Surrogate-model predictions

Compound & Theory & Remark & Work of separation (WoS) [J m⁻²] \\
\hline
P-6m2 WC(11-20) on C2/m NbTe2(20-1) & ML-estimated r2SCAN+rVV10 & - & 1.4 \\
P-6m2 TaN(10-11) on Fd-3m Ge(100) & ML-estimated r2SCAN+rVV10 & this method failed a lab check: work of separation & 2.7 \\
tetragonal CoPt(100) with a CrB-type NiB(111) overlayer & ML-estimated r2SCAN+rVV10 & - & 4.6 \\
monoclinic LuNbO4(110) with a cubic YPd3(111) overlayer & ML-estimated r2SCAN+rVV10 & this method failed a lab check: work of separation & 1.4 \\
P-6m2 LiPd(10-10) on Fm-3m CeO2(111) & ML-estimated r2SCAN+rVV10 & this method failed a lab check: work of separation & 1.5 \\
Fm-3m LaMg3(100) on Cmcm ZrSi2(001) & ML-estimated r2SCAN+rVV10 & - & 2 \\
P4/mmm FeNi(001) on P6/mmm YSi2(11-20) & ML-estimated r2SCAN+rVV10 & - & 2.9 \\
tetragonal TaAs(103) with an orthorhombic Nb2C(100) overlayer & ML-estimated r2SCAN+rVV10 & - & 2.9 \\